These calculated values have been blurred a little, so none is exact

When a defect pair of a substitutional Ge dopant and a substitutional Ge dopant in c-Si is calculated with approximate HSE06, the binding energy (positive if they attract) (Ge_Si(0) + Ge_Si(0) → Ge_Si–Ge_Si(0)) is 0.23 eV.